{"compound": "NaCu7Mo7Sb8TeO48", "space_group": "Cmm2, no. 35", "method": "ML-r²SCAN+U", "magnetization [T]": 0.015}